- amorphous P0.58Si0.34W0.08O2.37: ML-r²SCAN+rVV10 (remark: a learned potential made the glass) Young's modulus 55 GPa
- amorphous Si65Mo21Bi14 oxynitride with 35% N: ML-r²SCAN+rVV10 (remark: a learned potential made the glass) Young's modulus 103 GPa
- amorphous Al0.44Nb0.2W0.19Sc0.17O1.98: ML-r²SCAN+rVV10 (remark: a learned potential made the glass) Young's modulus 91 GPa
- amorphous Ge0.46Ga0.35Zn0.19O1.64: ML-r²SCAN+rVV10 (remark: a learned potential made the glass) Young's modulus 81 GPa
- amorphous In0.41Sn0.3Al0.23Hf0.06O1.68: ML-r²SCAN+rVV10 (remark: a learned potential made the glass) Young's modulus 125 GPa
- amorphous S0.33Sb0.29Ge0.21Ga0.17: ML-r²SCAN+rVV10 (remark: a learned potential made the glass) Young's modulus 43 GPa
- amorphous silicon yttrium boron oxynitride (Y/(Si+Y+B) = 0.1, B/(Si+Y+B) = 0.04, N/(N+O) = 0.43): ML-r²SCAN+rVV10 (remark: a learned potential made the glass) Young's modulus 133 GPa
- amorphous Fe0.78Co0.13B0.09: ML-r²SCAN (remark: a learned potential made the glass; the modulus is about 15% above a fully relaxed glass's) Young's modulus 155 GPa
- amorphous Se0.69Ge0.23Sn0.08: ML-r²SCAN+rVV10 (remark: a learned potential made the glass) Young's modulus 16 GPa
- amorphous Ga0.58Ge0.27Nb0.15O1.78: ML-r²SCAN+rVV10 (remark: a learned potential made the glass) Young's modulus 85 GPa
- amorphous Sn59Al20Zn15Ag6 oxide: ML-r²SCAN+rVV10 (remark: a learned potential made the glass) Young's modulus 127 GPa
- amorphous Fe80Nb9Si11: ML-r²SCAN (remark: a learned potential made the glass; the modulus is about 15% above a fully relaxed glass's) Young's modulus 149 GPa
- amorphous Ti0.49Si0.36P0.15: ML-r²SCAN (remark: a learned potential made the glass; the modulus is about 15% above a fully relaxed glass's) Young's modulus 155 GPa
- amorphous Pb69Co22B9: ML-r²SCAN (remark: a learned potential made the glass; the modulus is about 15% above a fully relaxed glass's) Young's modulus 34 GPa
- amorphous Ni0.74Zr0.14Ti0.12: ML-r²SCAN (remark: a learned potential made the glass; the modulus is about 15% above a fully relaxed glass's) Young's modulus 119 GPa
- amorphous Se0.39Ge0.3Sb0.16Te0.15: ML-r²SCAN+rVV10 (remark: a learned potential made the glass) Young's modulus 24 GPa
- amorphous silicon scandium oxynitride (Sc/(Si+Sc) = 0.1, N/(N+O) = 0.76): ML-r²SCAN+rVV10 (remark: a learned potential made the glass) Young's modulus 205 GPa
- amorphous Te0.71Si0.24Sb0.05: ML-r²SCAN+rVV10 (remark: a learned potential made the glass) Young's modulus 17 GPa
- amorphous Se0.43As0.22Te0.19Si0.16: ML-r²SCAN+rVV10 (remark: a learned potential made the glass) Young's modulus 15 GPa
- amorphous Ge41As20P8Te31: ML-r²SCAN+rVV10 (remark: a learned potential made the glass) Young's modulus 35 GPa
- amorphous Ti0.74Nb0.17Hf0.09O2.08: ML-r²SCAN+rVV10 (remark: a learned potential made the glass) Young's modulus 118 GPa
- amorphous Cu0.41Al0.4W0.19: ML-r²SCAN (remark: a learned potential made the glass; the modulus is about 15% above a fully relaxed glass's) Young's modulus 132 GPa
- amorphous Ge44Sb15Te14Se27: ML-r²SCAN+rVV10 (remark: a learned potential made the glass) Young's modulus 33 GPa
- amorphous Hf0.57Zr0.22Mg0.21O1.79: ML-r²SCAN+rVV10 (remark: a learned potential made the glass) Young's modulus 144 GPa
- amorphous hafnium lanthanum oxynitride (La/(Hf+La) = 0.05, N/(N+O) = 0.35): ML-r²SCAN+rVV10 (remark: a learned potential made the glass) Young's modulus 157 GPa
- amorphous Hf74Y26 oxynitride with 46% N: ML-r²SCAN+rVV10 (remark: a learned potential made the glass) Young's modulus 145 GPa
- amorphous Te0.72Ni0.23S0.05: ML-r²SCAN+rVV10 (remark: a learned potential made the glass) Young's modulus 24 GPa
- amorphous Zn45Sn44Al11 oxide: ML-r²SCAN+rVV10 (remark: a learned potential made the glass) Young's modulus 119 GPa
- amorphous Ta0.52Ga0.27Nb0.11Mg0.1O2.08: ML-r²SCAN+rVV10 (remark: a learned potential made the glass) Young's modulus 90 GPa
- amorphous In0.47Te0.25Sb0.17Se0.11: ML-r²SCAN+rVV10 (remark: a learned potential made the glass) Young's modulus 34 GPa
- amorphous Ta0.52Hf0.25In0.23O2.15: ML-r²SCAN+rVV10 (remark: a learned potential made the glass) Young's modulus 109 GPa
- amorphous Mg0.58Co0.28Ta0.14: ML-r²SCAN (remark: a learned potential made the glass; the modulus is about 15% above a fully relaxed glass's) Young's modulus 67 GPa